1. CoC4N10H10Br2 (P-1, No. 2): ML-r²SCAN+rVV10 hole mass 13.0 m_e